Hf$_{2}$Ga/AlGaN$_{2}$ (0001) interface by ML-r2SCAN with HSE06 band edges (remark: this method failed a lab check) → E$_{c}$ − E$_{F}$ at the interface 0.72 eV